Estimates, from a fitted model

For each compound: ML-estimated refractive index n; ML-estimated band-gap energy [electron-volts]; ML-estimated heat of formation [eV per atom]; ML-estimated thermal conductivity [W/m·K]; ML-estimated polycrystalline shear modulus [GPa]
NaNdO<sub>2</sub> [R-3m, no. 166], 1.9, 5.15, -2.97, 3.91, 48.8
H<sub>2</sub>O<sub>3</sub>Ti, 2.0, 3.82, -2.13, 2.97, 38.0
MnGaH4F3, 1.5, 5.54, -1.44, 2.09, 17.6
Ce<sub>2</sub>S<sub>6</sub>Zn<sub>3</sub>, 2.6, 2.40, -1.64, 1.36, 30.4
Zn2As2H12S13, 2.0, 2.97, -0.30, 1.17, 7.6
Na2CuS2O12H8, 1.5, 3.43, -1.38, 1.99, 17.7
Mg<sub>2.96</sub>Fe<sub>0.04</sub>P<sub>2</sub>O<sub>8</sub>, 1.5, 5.84, -2.99, 3.94, 48.1
Zn0.98Fe0.01Sn0.776Hf0.194Sc0.04B2O6, 1.8, 4.46, -2.42, 5.7, 73
AgCrGe<sub>2</sub>O<sub>6</sub>, 2.0, 2.63, -1.79, 2.80, 49.2
Cs2AgVF6, 1.6, 2.97, -2.83, 1.01, 18.0
Al0.06Ga0.94CuSe2, 2.9, 1.73, -0.59, 3.84, 29.7
IrO<sub>6</sub>PbRb<sub>4</sub>, 2.1, 0.68, -1.39, 1.10, 16.7
Al<sub>2</sub>CaGe<sub>2</sub>S<sub>8</sub>, 2.2, 3.15, -1.11, 1.20, 18.4
Li11Te2Cl3O22, 1.6, 5.01, -1.43, 1.63, 26.4
Ba<sub>8</sub>O<sub>13</sub>P<sub>2</sub>, 1.8, 4.64, -3.14, 1.32, 33.6
Ba3Mn2O7, 2.2, 1.67, -2.63, 1.60, 51
GeH<sub>12</sub>N<sub>3</sub>O<sub>11</sub>Ta<sub>3</sub>, 1.9, 4.10, -1.50, 1.46, 26.5
BeNi4H8Cl2, 2.0, 3.07, -0.30, 11.5, 24.2
F<sub>4</sub>O<sub>4</sub>SSi<sub>2</sub>, 1.4, 8.21, -2.58, 2.58, 9.6
Rb<sub>2</sub>SnBr<sub>5.6</sub>I<sub>0.4</sub>, 1.8, 2.39, -1.40, 0.489, 6.4
H<sub>8</sub>I<sub>6</sub>N<sub>2</sub>Sn [Fm-3m, no. 225], 2.1, 1.65, -0.41, 1.02, 5.8
Ba3Sb0.9P0.1N [P63/mmc], 3.3, 1.08, -1.01, 1.00, 15.9
CuO<sub>6</sub>SSr<sub>2</sub>, 1.8, 2.79, -2.34, 2.44, 36.2
BCs<sub>2</sub>KN<sub>2</sub>, 1.9, 2.69, -0.58, 1.03, 9.4